# Values estimated by a neural network

P41212 Ti5Si4(001) on P-4m2 AlInP2(112) [zincblende (110)] by ML-r²SCAN+rVV10 with HSE06 band edges (remark: this method failed a lab check) -> electron barrier 1.00 eV
hexagonal Zn (0001) on an orthorhombic MgB7 (001) substrate by ML-r²SCAN+rVV10 with HSE06 band edges (remark: this method failed a lab check) -> electron barrier 0.84 eV
cubic Nb3Al2C (110) on a tetragonal In2S3 (001) substrate by ML-r²SCAN+rVV10 with HSE06 band edges (remark: this method failed a lab check) -> electron barrier 0.05 eV
Cmce Ga(111) on F-43m SiGe(110) by ML-r²SCAN+rVV10 with HSE06 band edges (remark: this method failed a lab check) -> electron barrier 0.86 eV
orthorhombic ZrPtGe (001) on an orthorhombic GeAsSe (001) substrate by ML-r²SCAN+rVV10 with HSE06 band edges (remark: this method failed a lab check) -> electron barrier 0.95 eV
Pm-3n V3Sn(100) on Pn-3m SiC2N4(100) by ML-r²SCAN+rVV10 with HSE06 band edges (remark: this method failed a lab check) -> electron barrier 2.73 eV
tetragonal MoSi2 (110) on a rhombohedral La4Ti3O12 (10-14) substrate, coincidence cell 2 by ML-r²SCAN+rVV10 with HSE06 band edges (remark: this method failed a lab check) -> electron barrier 0.92 eV
hexagonal Ti (10-11) on a tetragonal MnO2 (110) substrate by ML-r²SCAN+rVV10 with HSE06 band edges (remark: this method failed a lab check) -> electron barrier -0.05 eV
trigonal PtSe2 (0001) on a cubic GaN (110) substrate by ML-r²SCAN+rVV10 with HSE06 band edges (remark: this method failed a lab check) -> electron barrier 1.58 eV
rutile-type IrO2 (110) on a spinel MgSc2S4 (110) substrate by ML-r²SCAN+rVV10 with HSE06 band edges (remark: this method failed a lab check) -> electron barrier 1.51 eV
P6/mmm LaZn5(10-10) on P6322 SrTa4O11(10-12) by ML-r²SCAN+rVV10 with HSE06 band edges (remark: this method failed a lab check) -> electron barrier 0.63 eV
hexagonal YSi2 (10-11) on a hexagonal BN (0001) substrate by ML-r²SCAN+rVV10 with HSE06 band edges (remark: this method failed a lab check) -> electron barrier 2.39 eV